At the ML-r2SCAN level, SrCoGa4 (Pmma) shows a ħω_p of 3.45 eV.
At the ML-BEEF-vdW, on RPBE's structures level, the (310) facet of Fe3NiB3 (Cm) shows an energy of adsorption Ead of hydrogen at the BEEF-vdW level of -0.38 eV.